Estimates, from a fitted model

# ML-estimated temperature of fusion [K]; ML-estimated Debye temperature [kelvin]; ML-estimated modulus of rigidity [gigapascals]; ML-estimated mean atomic volume [Å³]
ordered Cs1.8Na1.2ErCl6 1100, 192, 11.5, 30.3
Ce3HfO8 2700, 439, 83, 13.10
I4/mcm K9SbTe6 990, 146, 7.1, 39.9
Li4TlPd3 1000, 232, 23.7, 14.94
Mn2SiGe4O14 1300, 497, 52, 12.18
TiC0.196Ga0.784 1800, 455, 84, 15.11